Estimates for ideal, clean interfaces

hexagonal MgB2(10-10) on a cubic Cu(110) substrate | surrogate r²SCAN+rVV10 | work of separation 3.91 J/m²
tetragonal NbPd3(112) on an orthorhombic HfSi2(001) substrate | surrogate r²SCAN+rVV10 | work of separation 3.65 J/m²
monoclinic LaTaO4(100) on a rhombohedral ZnSnF6(01-12) substrate | surrogate r²SCAN+rVV10 | work of separation 0.65 J/m²
rhombohedral Ge4As2Te7(0001) on a rhombohedral AgScO2(0001) substrate | surrogate r²SCAN+rVV10 | work of separation 1.06 J/m²
tetragonal Ga2AsP(100) [zincblende (110)] on a tetragonal Sm2O2Te(101) substrate | surrogate r²SCAN+rVV10 | work of separation 0.69 J/m²
hexagonal Pt2Si3(0001) on a tetragonal HfSiO4(100) substrate | surrogate r²SCAN+rVV10 (remark: this method failed a lab check: work of separation) | work of separation 1.19 J/m²
P6/mmm LaCu2(0001) on P-31c Ti3O(0001) | surrogate r²SCAN+rVV10 | work of separation 3.61 J/m²
Pnma Cr3C2(001) on P63mc PbI2(0001) | surrogate r²SCAN+rVV10 (remark: this method failed a lab check: work of separation) | work of separation 0.83 J/m²
cubic Rh2P(111) on a tetragonal LuVO4(100) substrate | surrogate r²SCAN+rVV10 (remark: this method failed a lab check: work of separation) | work of separation 0.81 J/m²
Fd-3m NdPt2(110) on P42/n Zr3Si(110) | surrogate r²SCAN+rVV10 | work of separation 3.99 J/m²
P63/mmc CrSb(10-10) on Pm-3m Pd3Sn(100) | surrogate r²SCAN+rVV10 | work of separation 2.51 J/m²
cubic CaS(100) on a trigonal La2O2Se(01-11) substrate | surrogate r²SCAN+rVV10 | work of separation 0.97 J/m²
Fm-3m Pb(100) on Pnma CaZrO3(010) | surrogate r²SCAN+rVV10 (remark: this method failed a lab check: work of separation) | work of separation 0.55 J/m²
cubic Co2FeAl(111) on an orthorhombic ZrSi2(001) substrate | surrogate r²SCAN+rVV10 | work of separation 4.11 J/m²
hexagonal Zr(0001) on an orthorhombic SrBi2Ta2O9(100) substrate | surrogate r²SCAN+rVV10 (remark: this method failed a lab check: work of separation) | work of separation 4.67 J/m²
Fm-3m LaSe(100) on Pnma IrGe(101) | surrogate r²SCAN+rVV10 | work of separation 2.31 J/m²
monoclinic Ta2Se3(10-1) on a tetragonal RuIn3(001) substrate | surrogate r²SCAN+rVV10 (remark: this method failed a lab check: work of separation) | work of separation 0.8 J/m²
cubic TiRu(110) on a rhombohedral Mo3Te4(10-11) substrate | surrogate r²SCAN+rVV10 | work of separation 2.12 J/m²
trigonal TiTe2(0001) on an orthorhombic Ta3N5(001) substrate | surrogate r²SCAN+rVV10 (remark: this method failed a lab check: work of separation) | work of separation 0.63 J/m²
cubic Mg3NF3(100) on a rhombohedral RbLuSe2(0001) substrate | surrogate r²SCAN+rVV10 | work of separation 0.22 J/m²
cubic SrTl(111) on a rhombohedral PtCoO2(0001) substrate | surrogate r²SCAN+rVV10 | work of separation 3.63 J/m²
orthorhombic BeAl2O4(010) on a cubic AlSb(110) substrate | surrogate r²SCAN+rVV10 | work of separation 0.59 J/m²
Pm-3m MgAu(111) on P63/mmc TaS2(0001) | surrogate r²SCAN+rVV10 | work of separation 1.56 J/m²
orthorhombic Ni3B(001) on a tetragonal Hf2Ge(101) substrate | surrogate r²SCAN+rVV10 | work of separation 4.45 J/m²